Properties predicted by machine learning for possibly hypothetical materials (not simulated directly).

ML-r²SCAN+U run on Y4MgVNi2O11 [C2/m], (10-1) surface finished: surface energy γ = 1.37 J m⁻²
ML-r²SCAN+rVV10 run on TmMoO4Cl [P21/c], (10-1) surface finished: surface energy γ = 0.61 J m⁻²
ML-r2SCAN run on K2MgO2 [Pbcn], (010) slab finished: surface energy γ = 0.50 J m⁻²
ML-r2SCAN run on O8TeZr3 [Pca21], (010) slab finished: surface energy γ = 0.74 J m⁻²